# A fitted model's guesses for real and hypothetical materials (not first-principles results)

When amorphous Al0.61Ta0.21Ga0.18O1.71 is calculated with an ML model of a learned potential, the ρ is 4.52 g/cm^3.
When Cu2Mg(PO4)2 [P1] is calculated with ML-PBEsol+U, the static dielectric constant is 8.1.
We ran ML-r2SCAN+U+rVV10 on Rb2KTiCl6 [Immm] and found that its m_h is 10.3 mₑ.
When amorphous Hf88Ga7Ge5 oxide is calculated with ML-r2SCAN+rVV10 (remark: a learned potential made the glass), the elastic modulus (E) is 145 GPa.